Task: estimate the ML-DFT-r2SCAN result for InB7 in Amm2.
Answer: modulus of elasticity in shear 118 GPa

Task: estimate the ML-DFT-r2SCAN result for the (010) surface of RhSb7Nb7TcO40 in Cm.
Answer: surface energy γ 1.07 J/m^2

Q: What does an ML model of a dielectric-dependent hybrid+SOC give for the Ba0.5Ca0.5Zr0.5Hf0.5O3/BaSnO3 heterojunction on a (001) La0.5Bi0.5InO3 substrate (remark: this method failed a lab check)?
A: The valence-band offset (Ba0.5Ca0.5Zr0.5Hf0.5O3 minus BaSnO3) is 0.02 eV.

Q: What does ML-r²SCAN+U give for Sn2Co(NbO4)2 in P-1 (remark: without LO-TO splitting)?
A: The top zone-centre optical mode is 818 cm⁻¹.

Q: What does ML-DFT-HSE06 give for the (103) facet of TiMgAg2Te4 in I-42m (from the bulk band edges)?
A: The valence band maximum below the vacuum level is 5.77 eV.

Task: estimate the ML-DFT-r2SCAN result for amorphous As85Ta11Y4 oxide (remark: a learned potential made the glass).
Answer: formation energy per atom (ΔEf) -2.01 eV/atom

Q: What does ML-DFT-r2SCAN give for glassy TiTaTeOx (Ti:Ta:Te = 75:15:10) (remark: a learned potential made the glass)?
A: The ε(0) is 27.7.

Task: estimate the ML-r²SCAN+rVV10 result for a Xe(111)/Ta3N5(001) stack, coincidence cell 2 (remark: this method failed a lab check).
Answer: interfacial work of separation 0.22 J/m^2

Task: estimate the ML-DFT-r2SCAN result for the (101) facet of Pd2YbGe2 in I4/mmm.
Answer: surface energy γ 1.19 J/m^2

Q: What does ML-DFT-r2SCAN give for a Pb3Ru/amorphous HfSiO4 stack, with 4.5 O/nm² at the interface (remark: a learned potential made the glass)?
A: The unrelaxed work of separation is 1.20 J/m^2.

Task: estimate the ML-r²SCAN with HSE06's shift result for glassy Al-Hf-O-N (cation ratio Al:Hf = 54:46, N/(N+O) = 0.19) (remark: a learned potential made the glass; this method failed a lab check).
Answer: predicted optical band gap Eg from the Tauc plot 4.38 eV

Task: estimate the ML-DFT-HSE06 result for N5H10Cl2O2 in Cc.
Answer: predicted band-gap energy 3.88 eV

Q: What does ML-r²SCAN+rVV10 on a learned potential's paths give for Ca migration by the vacancy mechanism in Ca3Sb4 in Fdd2 (path: the easiest)?
A: The Em is 0.90 eV.

Task: estimate the ML-r²SCAN+rVV10 with HSE06 band edges result for Cu3Au(111) on ZrO2(−111) (baddeleyite structure).
Answer: Schottky barrier height for electrons 1.62 eV

Task: estimate the ML-r²SCAN+rVV10 result for Fe(110) in contact with fluorite-type CeO2(111) (remark: this method failed a lab check).
Answer: interfacial work of separation 2.23 J/m^2

Task: estimate the ML-DFT-r2SCAN result for OsTi3C4 in Pmmm.
Answer: K0 299 GPa